Machine-learning estimates for known or invented materials

| compound | symmetry | method | birefringence at 589 nm |
|---|---|---|---|
| Y2AgAlS5 | Cmc21 | ML-r²SCAN shifted to the HSE06 gap | 0.059 |
| Na7Ca7PbS7I9 | P-1 | ML-r²SCAN+rVV10 shifted to the HSE06 gap | 0.032 |
| KRbTeCl6 | Pm | ML-r²SCAN+rVV10 shifted to the HSE06 gap | 0.034 |
| C30H32Br2O2S2Si2 | P-1 | ML-r²SCAN+rVV10 shifted to the HSE06 gap | 0.96 |
| Sr2NiWO6 | C2/m | ML-r²SCAN+U shifted to the HSE06 gap | 0.0088 |
| LiSrAlN2 | C2/m | ML-r²SCAN shifted to the HSE06 gap | 0.087 |
| Sr4Zr4TaCu2N11 | Cmcm | ML-r²SCAN shifted to the HSE06 gap | 0.53 |
| Na5YMo4O16 | I41/a | ML-r²SCAN shifted to the HSE06 gap | 0.0057 |
| Tb2MnFeO6 | P21/c | ML-r²SCAN+U shifted to the HSE06 gap | 0.134 |
| BaSr2Cl9 | Fdd2 | ML-r²SCAN shifted to the HSE06 gap | 0.73 |
| IrRhSe6S6Br6 | C2/c | ML-r²SCAN+rVV10 shifted to the HSE06 gap | 0.42 |
| NaSr5GeSe5 | P-42m | ML-r²SCAN shifted to the HSE06 gap | 0.154 |
| NaInSe2 | I-42d | ML-r²SCAN shifted to the HSE06 gap | 0.051 |
| AgFeTiS4 | P2/m | ML-r²SCAN shifted to the HSE06 gap | 0.84 |
| La2OSe2 | Cmc21 | ML-r²SCAN shifted to the HSE06 gap | 0.080 |
| Lu2AlGa2C3N | Fdd2 | ML-r²SCAN shifted to the HSE06 gap | 0.32 |
| Zn3Ni4Se6I2N8O4 | P21/c | ML-r²SCAN+rVV10 shifted to the HSE06 gap | 0.41 |
| Mn3O5(OK) | Cm | ML-r²SCAN+U shifted to the HSE06 gap | 0.35 |
| NpOF3 | Cmcm | ML-r²SCAN+rVV10 shifted to the HSE06 gap | 0.199 |
| NaYCdCl6 | P-31c | ML-r²SCAN+rVV10 shifted to the HSE06 gap | 0.031 |
| CsMnICl6 | Cm | ML-r²SCAN+U+rVV10 shifted to the HSE06 gap | 0.76 |
| Ac2ZrN2O2 | I4/mmm | ML-r²SCAN shifted to the HSE06 gap | 0.185 |
| MgMn2(GaO3)2 | R3 | ML-r²SCAN+U shifted to the HSE06 gap | 0.0146 |
| In3MgAlS7 | P63 | ML-r²SCAN shifted to the HSE06 gap | 0.0218 |
| ReGeO4N3H6 | P-1 | ML-r²SCAN+rVV10 shifted to the HSE06 gap | 0.106 |
| K4YCe3S8 | R-3m | ML-r²SCAN+rVV10 shifted to the HSE06 gap | 0.121 |
| C36H36Nb2O3Zn | C2 | ML-r²SCAN+rVV10 shifted to the HSE06 gap | 0.110 |
| CdGe5Mo2O12 | P312 | ML-r²SCAN+U shifted to the HSE06 gap | 0.122 |
| ZrSeSBr2 | P-1 | ML-r²SCAN+rVV10 shifted to the HSE06 gap | 0.30 |
| Mg2Fe2P3O13 | P1 | ML-r²SCAN+U shifted to the HSE06 gap | 0.190 |
| C27H28AsCl2PPd | P1 | ML-r²SCAN+rVV10 shifted to the HSE06 gap | 0.152 |
| C6H4Al2O4 | Pbca | ML-r²SCAN+rVV10 shifted to the HSE06 gap | 0.199 |